ML estimates for known or invented materials (not simulated directly)

Calculations on the (01-15) surface of Ca2In2Te3 [R-3m] with ML-r2SCAN+rVV10 yield a surface energy of 0.4 J/m².